Values estimated by a neural network for known or invented materials (not first-principles results)

ML-RPBE gives a (100)-oriented TiAl2As surface (space group I-4m2, no. 119) an adsorption energy of N by RPBE of -1.44 eV.
ML-r²SCAN predicts that a (010)-oriented Ba2ZnAl5 surface (space group Cmcm, no. 63) has an adsorption energy of Cl by r2SCAN of -2.54 eV.
ML-RPBE predicts that a (100)-oriented AuTa5C4 surface (space group C2/m, no. 12) has an adsorption energy of OH by RPBE of -1.07 eV.
ML-RPBE predicts that a (11-23)-oriented Sc3AlO6 surface (space group R-3, no. 148) has an adsorption energy of H by RPBE of 0.71 eV.
ML-RPBE gives the (10-10) surface of Ti4SnC3 (space group P63/mmc) an adsorption energy of N by RPBE of -0.78 eV.
ML-r²SCAN gives a (113)-oriented Ca7Tl3O2 surface (space group Cmmm, no. 65) an adsorption energy of N by r2SCAN of -0.96 eV.
ML-RPBE gives a (0001)-oriented TaS2 surface (space group P-3m1, no. 164) an adsorption energy of NH3 by RPBE of -0.34 eV.
ML-RPBE predicts that a (121)-oriented Mg8NiSn2 surface (space group Immm, no. 71) has an adsorption energy of H by RPBE of -0.33 eV.
ML-r²SCAN predicts that the (10-2) surface of Sc6C3As (space group P21/m) has an adsorption energy of OH by r2SCAN of -3.08 eV.
ML-r²SCAN gives the (110) surface of HfIr (space group Pm-3m) an adsorption energy of OH by r2SCAN of -1.84 eV.
ML-RPBE gives the (11-20) surface of ScAs3Se6 (space group R3) an adsorption energy of CO by RPBE of -0.31 eV.
ML-RPBE gives a (10-10)-oriented LaPd2Ca3 surface (space group P6/mmm, no. 191) an adsorption energy of H by RPBE of -0.69 eV.
ML-RPBE gives a (0001)-oriented Al2SiC surface (space group R-3m, no. 166) an adsorption energy of O by RPBE of -1.30 eV.
ML-RPBE predicts that a (101)-oriented Hg3Tl3S surface (space group P21/m, no. 11) has an adsorption energy of N by RPBE of 2.17 eV.
an ML model of the study of adsorption in HSE06+D4 (starting from r2SCAN's structures) gives a (0001)-oriented SrPdCu4 surface (space group P-6m2, no. 187) an adsorption energy of H by HSE06+D4 of -0.72 eV.
an ML model of the study of adsorption in HSE06+D4 (starting from r2SCAN's structures) gives a (010)-oriented Hf12Al3CuN16 surface (space group P1, no. 1) an adsorption energy of S by HSE06+D4 of -2.25 eV.
ML-r²SCAN predicts that the (011) surface of BaAl2Te2Se2 (space group Cccm) has an adsorption energy of NH3 by r2SCAN of -1.08 eV.
ML-r²SCAN gives a (110)-oriented Zr5Sn3B surface (space group I-42m, no. 121) an adsorption energy of F by r2SCAN of -2.51 eV.
ML-r²SCAN gives a (11-22)-oriented Ru2Ni3 surface (space group P-62m, no. 189) an adsorption energy of O by r2SCAN of -0.63 eV.
ML-RPBE gives a (2-1-12)-oriented Fe2Ir surface (space group P-31m, no. 162) an adsorption energy of H by RPBE of -0.55 eV.
ML-RPBE predicts that a (102)-oriented AlIn6Ga24Pt4 surface (space group I4/mmm, no. 139) has an adsorption energy of H by RPBE of 0.01 eV.
an ML model of the study of adsorption in HSE06+D4 (starting from r2SCAN's structures) gives a (101)-oriented Ag2Al2Te3Au surface (space group C2, no. 5) an adsorption energy of O by HSE06+D4 of -0.29 eV.
an ML model of the study of adsorption in HSE06+D4 (starting from r2SCAN's structures) gives a (331)-oriented Sc6Ge3Bi4Te2Se4 surface (space group F-43m, no. 216) an adsorption energy of O by HSE06+D4 of -1.15 eV.
ML-r²SCAN gives the (010) surface of BaIrBi2 (space group Cmcm) an adsorption energy of H2O by r2SCAN of -0.63 eV.